Ti<sub>2</sub>TaPt<sub>3</sub> (#74) / ML-DFT-r2SCAN / 66 component of the elastic stiffness tensor in Voigt notation 101.8 GPa
Ti<sub>4</sub>MoPd<sub>3</sub> (#123) / ML-DFT-r2SCAN / 66 component of the elastic stiffness tensor in Voigt notation 44.7 GPa